{"formula": "SnAu2CaS4", "sg": "I222", "xc": "ML-r²SCAN+rVV10", "mh* [m0]": 0.66}
{"formula": "Ta3TeI4Br3", "sg": "P3m1", "xc": "ML-r²SCAN+rVV10", "mh* [m0]": 7.5}
{"formula": "Mg2Li2Si12GeI2", "sg": "P1", "xc": "ML-r2SCAN meta-GGA", "mh* [m0]": 0.55}
{"formula": "TaCsI6", "sg": "R-3", "xc": "ML-r²SCAN+rVV10", "mh* [m0]": 1.23}